At the ML-r²SCAN+rVV10 level, C12H8Br2O in Ccc2 shows a hole eff. mass of 6.0 m0.

According to ML-r²SCAN, Ba14Nb6O29 in P1 has a hole eff. mass of 14.5 m0.